According to ML-r2SCAN+rVV10, Ba<sub>3</sub>In<sub>2</sub>O<sub>6</sub>(001) [I4/mmm] covered by NaCl(100) [Fm-3m] (remark: this method failed a lab check) has an ideal work of separation of 0.57 J/m2.